Learned estimates of DFT results for known or invented materials (not first-principles results).

ML-RPBE run on Ca₅Pd₂Sn (I4/mcm), (211) slab finished: ΔE_H (RPBE) = -0.55 eV
an ML model of the study of adsorption in HSE06+D4 (starting from r²SCAN's structures) run on NdNiAgSi₂ (I4/m), (321) slab finished: O adsorption energy (HSE06+D4) = -1.51 eV